Approximate values from a learned model:

## NiPdSi₂(100) surface (P2₁/m, no. 11)
an ML model of the study of adsorption in HSE06 (starting from r2SCAN's structures) results
adsorption energy of OH by HSE06: -0.94 eV